Surrogate-model predictions for real and hypothetical materials (not simulated directly):

crystal & space group & case & functional & remark & result \\
\hline
V3Ru4Ga & Pmmm & - & ML-r2SCAN & - & ε2 at 633 nm 39.8 \\
YPd₃In₂ & P3̄m1, #164 & - & ML-r2SCAN & - & product of resistivity and electron mean free path along the least favourable axis 16.5 ×10⁻¹⁶ Ω m² \\
Ba₁₅UCuSi₆Sb₅ & Ima2, #46 & - & ML-r2SCAN & - & interband ε2 at 1 eV 7.0 \\
Pt₂Pb & Fm3̄m, #225 & - & ML-r2SCAN & probably metallic, and in good metals electrons carry most of the heat & κL,min 0.464 W/(m·K) \\
ZnGaBi₂BS₇ & Pm, #6 & - & ML-r2SCAN & - & maximum thickness-mode electromechanical coupling coefficient k_t² 4.24 % \\
La₂AgAuCr₂ & P3m1, #156 & - & ML-r2SCAN & - & root mean square (RMS) electron velocity on the Fermi surface 2.75 ×10⁵ m/s \\
Ca2Ti2O5Se2 & C2/m & - & ML-r2SCAN shifted to the HSE06 gap & - & ideal solar cell efficiency for a 0.5 μm thick absorber with direct absorption only 9.1 % \\
Ba2ZrSnO6 & Fm-3m & Ba vacancy, in the growth that favours it most & ML-r2SCAN with HSE06 band edges & further charges may be stable & formation energy at the VBM for charge state +2 3.71 eV \\